Estimated by a model fitted to DFT

InI(001) [Cmcm] covered by NdCd(110) [Pm3̄m] | ML-r²SCAN+rVV10 (remark: this method failed a lab check: work of separation) | work of separation W_sep: 1.13 J m-2